Estimates, from a fitted model

Columns: ML-estimated highest phonon frequency [meV]; ML-estimated bulk modulus B [gigapascals]; ML-estimated heat of formation [eV/atom]; ML-estimated Debye temperature θ_D [kelvin]; ML-estimated room-temperature thermal conductivity [W/(m K)]
GdAg(PS3)2: 72.3, 37.3, -0.86, 230, 1.3
CrAg(AsS3)2: 55.8, 30.0, -0.34, 233, 1.1
KP3PbO9: 147, 40.6, -2.30, 333, 1.5
Ti(CoS2)2 (#227): 47.2, 88, -0.90, 407, 2.3
SrSi3GeTeO12: 130, 82, -2.53, 474, 2.5
K2NaCoF6: 67.9, 45.4, -2.77, 377, 2.1
EuRu2As2: 34.2, 58, -0.75, 245, 11
ErVS4: 57.5, 60, -1.41, 265, 2.2
VGaO4 (#88): 116, 102, -2.26, 458, 3.6
In5CuP8: 48.0, 78, -0.27, 303, 4.9
NaK2N: 46.4, 17.3, 0.14, 204, 2.2
Rb3PO4: 127, 36.6, -2.48, 248, 1.1
K2Mn3O8: 90.3, 80, -1.92, 425, 3.4
Li2Cd(WO4)2: 113, 89, -2.19, 331, 1.7
Fe2.707Mg0.253Mn0.0175Co0.0015Al0.021O4: 84.4, 179, -1.81, 548, 7.0
Li2Cu(MoO4)2: 115, 68, -1.99, 405, 2.4
Al2Mo2C: 83.6, 174, -0.29, 449, 13
DyAlSi: 47.3, 89, -0.65, 410, 23
YAl3Fe4O12: 95.3, 209, -2.63, 677, 5.7
Mg2As0.97P1.03O7: 150, 110, -2.55, 600, 4.2
BiPSe4: 56.2, 28.6, -0.21, 162, 1.0
CaNiF4: 63.0, 87, -3.20, 457, 3.5
BrHf2O: 58.2, 79, -1.94, 238, 3.5
HO2Gd: 267, 104, -2.83, 371, 2.9